# ML estimates (not calculations)

When amorphous SiO2/HfO2 with a mixed-oxide dipole layer (75% Ce, 25% Mo) is calculated with ML-r²SCAN (remark: a learned potential made the glass; this method failed a lab check; the HfO2 is largely crystalline), the threshold shift is -0.47 V.